Neural-network predictions for known or invented materials

TiTe$_{2}$–monolayer MoSSe (Se side down) interface
functional: ML-r²SCAN+rVV10
unrelaxed work of separation W$_{sep}$: 0.3 J m⁻²

monoclinic ZrS$_{3}$ (001)/pyroxene-type BiGaO$_{3}$ (100), lattice match 2
functional: ML-r²SCAN+rVV10 with HSE06 band edges
VBO (ZrS$_{3}$ − BiGaO$_{3}$): -0.3 eV

Bi(0001) on BaF2(111) (fluorite structure)
functional: ML-r²SCAN+rVV10
remark: this method failed a lab check
W$_{sep}$: 0.2 J m⁻²

mercury bismuth phosphide Hg$_{3}$Bi$_{2}$P$_{4}$ [Cm, #8]
functional: ML-r²SCAN+rVV10, quasi-harmonic to first order
mean linear thermal expansion coefficient at 300 K from r2SCAN: 11 ppm/K

non-crystalline Si$_{33.8}$B$_{6}$O$_{27.7}$N$_{32.5}$
functional: ML-DFT (r2SCAN)
remark: a learned potential made the glass
dielectric constant κ (static): 6.0

Hf$_{14}$Zr$_{6}$Co$_{17}$Ru$_{3}$ intermetallic [P4/mmm, #123]
functional: ML-DFT (r2SCAN)
plasma frequency: 3.4 eV

hafnium zirconium indium boride HfZr$_{2}$InB [P4/mmm, #123], (110) slab
functional: ML-DFT (r2SCAN)
surface energy: 2.1 J m⁻²

non-crystalline Ti-Ge-Ga-O (cation ratio Ti:Ge:Ga = 64:18:18)
functional: ML-DFT (r2SCAN)
remark: a learned potential made the glass
dielectric constant κ (static): 19

interface between PtGe and O-terminated diamond (001)
functional: ML-r²SCAN with HSE06 band edges
remark: this method failed a lab check
Schottky barrier to the conduction band: 3.1 eV

Mg3Co7B2 [P4mm]
functional: ML-DFT (r2SCAN)
bulk modulus B: 132 GPa

Ho2Zr6Ga15Ag3 [P2], (101) surface
functional: ML-DFT (r2SCAN)
surface energy: 1.4 J m⁻²

tantalum nickel carbide Ta$_{3}$NiC [Cmcm, #63]
functional: ML-DFT (r2SCAN)
ΔE$_{f}$: -0.5 eV/atom

Cr$_{3}$In$_{2}$Sn$_{4}$Pt$_{15}$ intermetallic [I4/mmm, #139]
functional: ML-DFT (r2SCAN)
bulk modulus B: 182 GPa

hexagonal SmCu3In2 [P6/mmm]
functional: ML-DFT (r2SCAN)
G: 44 GPa

BaAl2ON2 [Pca21]
functional: ML-r²SCAN+rVV10
estimated band-gap energy: 2.8 eV

SnGe4O9 [P321], Sn migration by the interstitial mechanism, charge: 2, path: the easiest
functional: ML-HSE06 on a learned potential's paths
activation energy for migration: 0.8 eV